Values estimated by a neural network for materials that may not exist (not simulated directly).

Calculations on ScMgSb (P4/nmm) with ML-DFT (r2SCAN) yield a plasma frequency ω_p of 2.8 eV.